Learned estimates of DFT results for materials that may not exist.

Formula & Space group & Method & Real permittivity ε′ at 633 nm \\
\hline
MgCaRhPt & #216 & ML-r²SCAN & -11 \\
ZrNbSn & #139 & ML-r²SCAN & 0 \\
Mg$_{6}$Ta$_{3}$Ga$_{4}$Pt$_{28}$ & #8 & ML-r²SCAN & 3 \\
SrCoZnGa2 & P4/mmm & ML-r²SCAN & 12 \\
GaB$_{3}$O$_{2}$ & #20 & ML-r²SCAN & 5 \\
Pt$_{2}$Ni$_{5}$Zn & #139 & ML-r²SCAN & -15 \\
Sr$_{2}$PdAu$_{3}$Sn$_{4}$ & #115 & ML-r²SCAN & -7 \\
Sc$_{2}$HfNi$_{4}$Ge$_{4}$ & #71 & ML-r²SCAN & 5 \\
Hf$_{2}$CuMgC & #123 & ML-r²SCAN & 6 \\
Ti$_{14}$Cu$_{3}$RhAu$_{2}$ & #225 & ML-r²SCAN & -6 \\
HfTa$_{4}$Nb$_{3}$ & #123 & ML-r²SCAN & -6 \\
ZrNiB$_{2}$Pt$_{5}$W & #38 & ML-r²SCAN & 7 \\
Sc$_{6}$C$_{2}$O$_{3}$V & #12 & ML-r²SCAN & 3 \\
Ba$_{2}$In$_{3}$Pt$_{2}$ & #12 & ML-r²SCAN & -3 \\
Ca$_{6}$Mg$_{3}$Ga$_{3}$Si$_{4}$Pt$_{19}$ & #160 & ML-r²SCAN & -5 \\
AgZn$_{4}$Al & #15 & ML-r²SCAN & -19 \\
La$_{2}$NiPt$_{4}$Ga$_{3}$ & #115 & ML-r²SCAN & -5 \\
La$_{8}$P$_{3}$S$_{3}$Se & #166 & ML-r2SCAN+rVV10 & 2 \\
Mg4AlSn & P4/mmm & ML-r²SCAN & 19 \\
Sr$_{4}$Au & #139 & ML-r²SCAN & -9 \\
Zr3Pd2Mn & Cmmm & ML-r²SCAN & -5 \\
BaPdIn & #62 & ML-r²SCAN & -3 \\
Ti$_{6}$Ga$_{2}$Sb & #189 & ML-r²SCAN & -1 \\
Y$_{2}$RuSnC & #123 & ML-r²SCAN & -1 \\
Pb$_{2}$Pt$_{4}$Ga$_{5}$ & #69 & ML-r²SCAN & -6 \\
MgZr$_{2}$Ga$_{5}$ & #71 & ML-r²SCAN & 5 \\
ZnCu$_{4}$Si$_{2}$ & #136 & ML-r²SCAN & -5 \\
Y$_{6}$La$_{2}$O & #225 & ML-r²SCAN & -5 \\
V$_{6}$Ge$_{5}$Pt & #71 & ML-r²SCAN & 4 \\
Nb$_{2}$RuSnC & #123 & ML-r²SCAN & 2 \\
AgTe4MoPd & R3 & ML-r2SCAN+rVV10 & 7 \\
Ba10In8GaAu & P4/mmm & ML-r²SCAN & -8 \\